Estimates, from a fitted model

Columns: ML-estimated highest phonon frequency [cm⁻¹]; ML-estimated enthalpy of formation [eV per atom]; ML-estimated coefficient of thermal conductivity [W/mK]; ML-estimated bulk modulus [GPa]; ML-estimated mean atomic volume [Å³]
PrGa2Si2, 353 -0.49 28.4 81 20.6
K3PdI5, 196 -1.16 0.78 11.0 40.7
Rb2Sm2Ti3O10, 835 -3.29 1.65 112 13.47
Cd0.99Fe0.01H0.24N2, 2529 0.31 2.95 58 14.41
Mn3Si2Pt6, 333 -0.61 13.2 187 14.64
Ti4GaO8, 725 -3.04 2.94 203 10.57
GaIO2, 732 -1.43 8.0 82 16.70
NaSrBO3, 1294 -2.84 2.12 73 12.43